Task: estimate the ML-r2SCAN+rVV10 with HSE06 band edges result for Ag(001) bonded to MgF$_{2}$(101) (rutile structure).
Answer: electron barrier 2.90 eV